Predictions of a model fitted to DFT for known or invented materials (not simulated directly):

With ML-r2SCAN, we obtain for YBi2O4Br (P4/mmm) (at 300 K) a lattice thermal conductivity without isotope scattering of 7 W/m-K.
With ML-r2SCAN, we obtain for K8Ag8Se7S (P21, no. 4) (at 300 K) a lattice thermal conductivity without isotope scattering of 0.4 W/m-K.
With ML-r2SCAN+rVV10, we obtain for Dy5C2Br9 (P21/c) (at 300 K) a lattice thermal conductivity without isotope scattering of 0.6 W/m-K.
With ML-r2SCAN+U, we obtain for Am2WO6 (P42/mnm, no. 136) (at 300 K) a lattice thermal conductivity without isotope scattering of 5 W/m-K.
With ML-r2SCAN+rVV10, we obtain for Tl2SrTe2 (P4/nmm) an average LTC at 300 K excluding isotope scattering, from r2SCAN Boltzmann transport calculations of 0.7 W/m-K.
With ML-r2SCAN, we obtain for CaGa2P2 (P63/mmc, no. 194) (at 300 K) a lattice thermal conductivity without isotope scattering of 10 W/m-K.
With ML-r2SCAN, we obtain for Ca4MgS5 (Pa-3, no. 205) (at 300 K) a lattice thermal conductivity without isotope scattering of 6 W/m-K.
Calculations on AlAg6BS6 (P1, no. 1) (at 300 K) with ML-r2SCAN yield a lattice thermal conductivity without isotope scattering of 0.4 W/m-K.
Calculations on Ba5Ca2Cd6O13 (Pmm2, no. 25) (temperature: 300) with ML-r2SCAN yield an average LTC at 300 K excluding isotope scattering, from r2SCAN Boltzmann transport calculations of 2.3 W/m-K.
Calculations on CsLiTlSb (R3m) (temperature: 300) with ML-r2SCAN+rVV10 yield an average LTC at 300 K excluding isotope scattering, from r2SCAN Boltzmann transport calculations of 0.9 W/m-K.
With ML-r2SCAN+U, we obtain for CaNiTeO6 (P312, no. 149) (at 300 K) a lattice thermal conductivity without isotope scattering of 14 W/m-K.
Calculations on AuTeO3 (P21/c, no. 14) (at 300 K) with ML-r2SCAN+rVV10 yield a lattice thermal conductivity without isotope scattering of 2.4 W/m-K.
Calculations on AgZn3(CO3)4 (C2) (at 300 K) with ML-r2SCAN yield a lattice thermal conductivity without isotope scattering of 2.2 W/m-K.
Calculations on Ba2Mg2Be2Ge5Te12 (I-4, no. 82) with ML-r2SCAN+rVV10 yield an average LTC at 300 K excluding isotope scattering, from r2SCAN Boltzmann transport calculations of 0.4 W/m-K.
Calculations on La12Sb3AsO28 (C2/m, no. 12) (at 300 K) with ML-r2SCAN yield a lattice thermal conductivity without isotope scattering of 3 W/m-K.
With ML-r2SCAN, we obtain for Be3O2S (P4/nbm, no. 125) (temperature: 300) an average LTC at 300 K excluding isotope scattering, from r2SCAN Boltzmann transport calculations of 73 W/m-K.
With ML-r2SCAN, we obtain for NdAs7O19 (P1, no. 1) (temperature: 300) an average LTC at 300 K excluding isotope scattering, from r2SCAN Boltzmann transport calculations of 3.0 W/m-K.
Calculations on CsMnAs (P4/nmm, no. 129) (at 300 K) with ML-r2SCAN+rVV10 yield a lattice thermal conductivity without isotope scattering of 3 W/m-K.
With ML-r2SCAN, we obtain for Al4SiO8 (P-4m2) an average LTC at 300 K excluding isotope scattering, from r2SCAN Boltzmann transport calculations of 36 W/m-K.
Calculations on PrMnAsO (P4/nmm) (at 300 K) with ML-r2SCAN yield a lattice thermal conductivity without isotope scattering of 11 W/m-K.
With ML-r2SCAN+rVV10, we obtain for Ba2ZnGaP3 (C2/m, no. 12) (temperature: 300) an average LTC at 300 K excluding isotope scattering, from r2SCAN Boltzmann transport calculations of 2.0 W/m-K.
With ML-r2SCAN, we obtain for HgPtF6 (R-3) (at 300 K) a lattice thermal conductivity without isotope scattering of 1.7 W/m-K.
With ML-r2SCAN, we obtain for Dy3CoO6 (Cmc21) (at 300 K) a lattice thermal conductivity without isotope scattering of 4 W/m-K.
Calculations on NiCd4O9 (P4/n, no. 85) (at 300 K) with ML-r2SCAN+U yield a lattice thermal conductivity without isotope scattering of 3.2 W/m-K.
With ML-r2SCAN, we obtain for C14H30N2O14 (P-1) an average LTC at 300 K excluding isotope scattering, from r2SCAN Boltzmann transport calculations of 1.6 W/m-K.
Calculations on SnMgV4O12 (C2/c, no. 15) (at 300 K) with ML-r2SCAN yield a lattice thermal conductivity without isotope scattering of 1.7 W/m-K.
With ML-r2SCAN+rVV10, we obtain for P2OS2 (P-1) an average LTC at 300 K excluding isotope scattering, from r2SCAN Boltzmann transport calculations of 2.8 W/m-K.
With ML-r2SCAN+rVV10, we obtain for Ac3CuGeSe7 (P63, no. 173) (at 300 K) a lattice thermal conductivity without isotope scattering of 1.7 W/m-K.
With ML-r2SCAN+rVV10, we obtain for NbOBr3 (P-421m, no. 113) (at 300 K) a lattice thermal conductivity without isotope scattering of 2.2 W/m-K.
With ML-r2SCAN+U, we obtain for NiWO3 (Pnma, no. 62) (at 300 K) a lattice thermal conductivity without isotope scattering of 8 W/m-K.
With ML-r2SCAN, we obtain for YRhS3 (Pnma) (at 300 K) a lattice thermal conductivity without isotope scattering of 4 W/m-K.
Calculations on Rb2GeS3 (C2/m) with ML-r2SCAN+rVV10 yield an average LTC at 300 K excluding isotope scattering, from r2SCAN Boltzmann transport calculations of 0.6 W/m-K.